Approximate values from a learned model for known or invented materials:

formula; method; remark; result
AlP0.5625Sb0.4375/AlSb interface, (001) orientation, at the in-plane lattice constant of GaAs; ML-HSE06 with spin–orbit coupling; this method failed a lab check; Ec(AlSb) - Ec(AlP0.5625Sb0.4375) 0.05 eV
GaAs/In0.0625Al0.125Ga0.8125As interface, (001) orientation, at the in-plane lattice constant of GaAs; ML-HSE06 with spin–orbit coupling; this method failed a lab check; Ec(In0.0625Al0.125Ga0.8125As) - Ec(GaAs) 0.02 eV
In0.125Ga0.875As0.625Sb0.375/In0.25Ga0.75Sb on InAs(001); ML-HSE06 with spin–orbit coupling; this method failed a lab check; Ec(In0.25Ga0.75Sb) - Ec(In0.125Ga0.875As0.625Sb0.375) 0.48 eV
In0.8125Al0.1875P/Al0.0625Ga0.9375As0.5625Sb0.4375 interface, (110) orientation, at the in-plane lattice constant of GaAs; ML-HSE06 with spin–orbit coupling; this method failed a lab check; Ec(Al0.0625Ga0.9375As0.5625Sb0.4375) - Ec(In0.8125Al0.1875P) 0.03 eV
Zn0.375Cd0.625Se/Al0.4375Ga0.5625Sb interface, (110) orientation, at the in-plane lattice constant of In0.8125Ga0.1875As0.3125P0.6875; ML-HSE06 with spin–orbit coupling; this method failed a lab check; Ec(Al0.4375Ga0.5625Sb) - Ec(Zn0.375Cd0.625Se) 0.68 eV
Zn0.1875Cd0.8125Se/In0.5Ga0.5As0.375Sb0.625 interface, (001) orientation, at the in-plane lattice constant of InP; ML-HSE06 with spin–orbit coupling; this method failed a lab check; Ec(In0.5Ga0.5As0.375Sb0.625) - Ec(Zn0.1875Cd0.8125Se) 0.30 eV
Mg0.3125Cd0.125Zn0.5625O/Al0.375Ga0.625N interface, (0001) orientation, at the in-plane lattice constant of GaN; ML-HSE06 with spin–orbit coupling; this method failed a lab check; Ec(Al0.375Ga0.625N) - Ec(Mg0.3125Cd0.125Zn0.5625O) 0.72 eV
In0.3125Ga0.6875As/GaAs0.75P0.25 interface, (001) orientation, at the in-plane lattice constant of GaAs; ML-HSE06 with spin–orbit coupling; this method failed a lab check; Ec(GaAs0.75P0.25) - Ec(In0.3125Ga0.6875As) 0.43 eV
In0.375Ga0.625N/In0.1875Ga0.8125N on GaN(0001); ML-HSE06 with spin–orbit coupling; this method failed a lab check; Ec(In0.1875Ga0.8125N) - Ec(In0.375Ga0.625N) 0.43 eV
Zn0.5625Cd0.4375S0.625Te0.375/Hg0.5625Mg0.4375S interface, (001) orientation, at the in-plane lattice constant of GaAs; ML-HSE06 with spin–orbit coupling; this method failed a lab check; Ec(Hg0.5625Mg0.4375S) - Ec(Zn0.5625Cd0.4375S0.625Te0.375) -0.77 eV
In0.3125Al0.6875P/Al0.125Ga0.875P interface, (001) orientation, at the in-plane lattice constant of GaAs; ML-HSE06 with spin–orbit coupling; this method failed a lab check; Ec(Al0.125Ga0.875P) - Ec(In0.3125Al0.6875P) 0.02 eV
Ge0.9375Sn0.0625/Hg0.0625Zn0.5Cd0.4375S on Si0.5Ge0.5(001); ML-HSE06 with spin–orbit coupling; this method failed a lab check; Ec(Hg0.0625Zn0.5Cd0.4375S) - Ec(Ge0.9375Sn0.0625) -0.26 eV
Hg0.3125Cd0.6875S/Cd0.875Mg0.125Se interface, (110) orientation, at the in-plane lattice constant of CdSe; ML-HSE06 with spin–orbit coupling; this method failed a lab check; Ec(Cd0.875Mg0.125Se) - Ec(Hg0.3125Cd0.6875S) 0.51 eV
GaAs0.875P0.125/Al0.625Ga0.375As0.8125P0.1875 on GaAs(001); ML-HSE06 with spin–orbit coupling; this method failed a lab check; Ec(Al0.625Ga0.375As0.8125P0.1875) - Ec(GaAs0.875P0.125) 0.13 eV
In0.0625Ga0.9375As0.8125Sb0.1875/MgS interface, (001) orientation, at the in-plane lattice constant of InP; ML-HSE06 with spin–orbit coupling; this method failed a lab check; Ec(MgS) - Ec(In0.0625Ga0.9375As0.8125Sb0.1875) 0.92 eV
Zn0.25Mg0.75S0.625Te0.375/MgS0.25Se0.4375Te0.3125 interface, (001) orientation, at the in-plane lattice constant of ZnTe; ML-HSE06 with spin–orbit coupling; this method failed a lab check; Ec(MgS0.25Se0.4375Te0.3125) - Ec(Zn0.25Mg0.75S0.625Te0.375) 0.09 eV
AlAs0.9375P0.0625/GaAs0.3125Sb0.6875 interface, (110) orientation, at the in-plane lattice constant of GaAs; ML-HSE06 with spin–orbit coupling; this method failed a lab check; Ec(GaAs0.3125Sb0.6875) - Ec(AlAs0.9375P0.0625) -0.01 eV
In0.75Al0.25As0.5625P0.4375/GaAs0.4375Sb0.5625 on GaSb(001); ML-HSE06 with spin–orbit coupling; this method failed a lab check; Ec(GaAs0.4375Sb0.5625) - Ec(In0.75Al0.25As0.5625P0.4375) -0.02 eV
Sn/Ge0.90625Sn0.09375 interface, (110) orientation, at the in-plane lattice constant of GaAs; ML-HSE06 with spin–orbit coupling; this method failed a lab check; Ec(Ge0.90625Sn0.09375) - Ec(Sn) 0.08 eV
In0.375Ga0.625As/Al0.0625Ga0.9375As interface, (001) orientation, at the in-plane lattice constant of GaAs; ML-HSE06 with spin–orbit coupling; this method failed a lab check; Ec(Al0.0625Ga0.9375As) - Ec(In0.375Ga0.625As) 0.36 eV
Zn0.25Cd0.75Se/In0.75Al0.25As0.5P0.5 interface, (001) orientation, at the in-plane lattice constant of ZnTe; ML-HSE06 with spin–orbit coupling; this method failed a lab check; Ec(In0.75Al0.25As0.5P0.5) - Ec(Zn0.25Cd0.75Se) 0.21 eV
Zn0.1875Cd0.8125Se/Cd0.875Mg0.125S0.875Se0.125 interface, (001) orientation, at the in-plane lattice constant of Zn0.625Cd0.375Se; ML-HSE06 with spin–orbit coupling; this method failed a lab check; Ec(Cd0.875Mg0.125S0.875Se0.125) - Ec(Zn0.1875Cd0.8125Se) 0.14 eV
In0.625Ga0.375As/Al0.25Ga0.75As on In0.375Al0.625As(001); ML-HSE06 with spin–orbit coupling; this method failed a lab check; Ec(Al0.25Ga0.75As) - Ec(In0.625Ga0.375As) 0.55 eV
GaSb/InAs0.9375P0.0625 on CdS0.1875Te0.8125(110); ML-HSE06 with spin–orbit coupling; this method failed a lab check; Ec(InAs0.9375P0.0625) - Ec(GaSb) -0.83 eV